a-SiO$_{2}$ covered by TaZn | ML-r2SCAN (remark: a learned potential made the glass) | work per unit area to separate the interface without relaxation: 0.6 J/m²
largely disordered Zn3Pt on amorphous ZrO2 | ML-r2SCAN (remark: a learned potential made the glass) | work per unit area to separate the interface without relaxation: 1.3 J/m²
a-HfSiO$_{4}$ covered by crystalline Mo$_{3}$NbC$_{4}$, with 4.5 interfacial O atoms per nm² | ML-r2SCAN (remark: a learned potential made the glass) | work per unit area to separate the interface without relaxation: 1.6 J/m²
a-ZrO$_{2}$ covered by ZrTi | ML-r2SCAN (remark: a learned potential made the glass) | work per unit area to separate the interface without relaxation: 4.5 J/m²
a-ZrO$_{2}$ covered by crystalline Mo$_{3}$Pd, with 7 interfacial O atoms per nm² | ML-r2SCAN (remark: a learned potential made the glass) | work per unit area to separate the interface without relaxation: 2.5 J/m²
a-ZrO$_{2}$ covered by Re$_{3}$Mo, with 4.5 interfacial O atoms per nm² | ML-r2SCAN (remark: a learned potential made the glass) | work per unit area to separate the interface without relaxation: 3.0 J/m²
a-HfSiO$_{4}$ covered by crystalline CN, with 4.5 interfacial O atoms per nm² | ML-r2SCAN (remark: a learned potential made the glass) | work per unit area to separate the interface without relaxation: 2.2 J/m²
a-SiO$_{2}$ covered by Sr$_{3}$Ti | ML-r2SCAN (remark: a learned potential made the glass) | work per unit area to separate the interface without relaxation: 3.1 J/m²
a-ZrO$_{2}$ covered by largely disordered PdRh | ML-r2SCAN (remark: a learned potential made the glass) | work per unit area to separate the interface without relaxation: 1.5 J/m²
LuPt on amorphous SiO2 | ML-r2SCAN (remark: a learned potential made the glass) | work per unit area to separate the interface without relaxation: 1.7 J/m²
a-SiO$_{2}$ covered by Ti$_{3}$Co | ML-r2SCAN (remark: a learned potential made the glass) | work per unit area to separate the interface without relaxation: 3.0 J/m²
a-Al$_{2}$O$_{3}$ covered by Ni$_{3}$Ga | ML-r2SCAN (remark: a learned potential made the glass) | work per unit area to separate the interface without relaxation: 1.1 J/m²
a-ZrO$_{2}$ covered by CoIr | ML-r2SCAN (remark: a learned potential made the glass) | work per unit area to separate the interface without relaxation: 2.1 J/m²
a-HfSiO$_{4}$ covered by BaPt, with 4.5 interfacial O atoms per nm² | ML-r2SCAN (remark: a learned potential made the glass) | work per unit area to separate the interface without relaxation: 1.9 J/m²
largely disordered SrZr on amorphous HfSiO4 | ML-r2SCAN (remark: a learned potential made the glass) | work per unit area to separate the interface without relaxation: 3.1 J/m²
a-Al$_{2}$O$_{3}$ covered by Ta$_{3}$Ba | ML-r2SCAN (remark: a learned potential made the glass) | work per unit area to separate the interface without relaxation: 1.9 J/m²
crystalline HfW on amorphous HfSiO4 | ML-r2SCAN (remark: a learned potential made the glass) | work per unit area to separate the interface without relaxation: 2.9 J/m²
a-HfSiO$_{4}$ covered by V$_{3}$Ta, with 7 interfacial O atoms per nm² | ML-r2SCAN (remark: a learned potential made the glass) | work per unit area to separate the interface without relaxation: 1.6 J/m²
a-ZrO$_{2}$ covered by Si$_{3}$Be | ML-r2SCAN (remark: a learned potential made the glass) | work per unit area to separate the interface without relaxation: 2.5 J/m²
a-HfO$_{2}$ covered by crystalline Sc$_{3}$Ti, with 7 interfacial O atoms per nm² | ML-r2SCAN (remark: a learned potential made the glass) | work per unit area to separate the interface without relaxation: 3.4 J/m²
largely disordered LaMo on amorphous Al2O3 | ML-r2SCAN (remark: a learned potential made the glass) | work per unit area to separate the interface without relaxation: 3.4 J/m²
a-Al$_{2}$O$_{3}$ covered by Ba$_{3}$Hf, with 2 interfacial O atoms per nm² | ML-r2SCAN (remark: a learned potential made the glass) | work per unit area to separate the interface without relaxation: 2.6 J/m²
a-HfSiO$_{4}$ covered by crystalline Ti$_{3}$ZrN$_{4}$, with 7 interfacial O atoms per nm² | ML-r2SCAN (remark: a learned potential made the glass) | work per unit area to separate the interface without relaxation: 3.2 J/m²
PtSi3 on amorphous ZrO2 | ML-r2SCAN (remark: a learned potential made the glass) | work per unit area to separate the interface without relaxation: 2.3 J/m²
a-HfO$_{2}$ covered by W$_{3}$Zr | ML-r2SCAN (remark: a learned potential made the glass) | work per unit area to separate the interface without relaxation: 3.2 J/m²
a-ZrO$_{2}$ covered by BaLa | ML-r2SCAN (remark: a learned potential made the glass) | work per unit area to separate the interface without relaxation: 3.1 J/m²
a-HfO$_{2}$ covered by Zr$_{3}$Y | ML-r2SCAN (remark: a learned potential made the glass) | work per unit area to separate the interface without relaxation: 3.6 J/m²
a-ZrO$_{2}$ covered by largely disordered Ni$_{3}$Hf, with 2 interfacial O atoms per nm² | ML-r2SCAN (remark: a learned potential made the glass) | work per unit area to separate the interface without relaxation: 4.1 J/m²
a-Al$_{2}$O$_{3}$ covered by Ti$_{3}$Re | ML-r2SCAN (remark: a learned potential made the glass) | work per unit area to separate the interface without relaxation: 3.6 J/m²
a-ZrO$_{2}$ covered by Zn$_{3}$Mo | ML-r2SCAN (remark: a learned potential made the glass) | work per unit area to separate the interface without relaxation: 1.1 J/m²
a-SiO$_{2}$ covered by largely disordered MoBi | ML-r2SCAN (remark: a learned potential made the glass) | work per unit area to separate the interface without relaxation: 0.2 J/m²
a-SiO$_{2}$ covered by Ru$_{3}$Ta | ML-r2SCAN (remark: a learned potential made the glass) | work per unit area to separate the interface without relaxation: 1.2 J/m²